amorphous Sn0.6Tm0.4O1.8 on 4H-SiC by ML-r²SCAN with hybrid band edges (remark: a learned potential made the glass; this method failed a lab check; 4f levels left out) → electron barrier -1.4 eV
a-In0.9Zr0.1O1.55 gate dielectric on 4H-SiC by ML-r²SCAN with hybrid band edges (remark: a learned potential made the glass; this method failed a lab check) → electron barrier -1.8 eV